BaSnGeO<sub>5</sub> [No. 15], (110) face, from the bulk band edges by ML-HSE06 → VBM depth below vacuum 8.3 eV